Surrogate-model predictions

{"compound": "SiC", "space_group": "F-43m", "system": "O on the C site paired with a C vacancy carrying total charge -2, 3C", "method": "ML-estimated r2SCAN", "kinetic barrier to long-range diffusion [eV]": 4.23}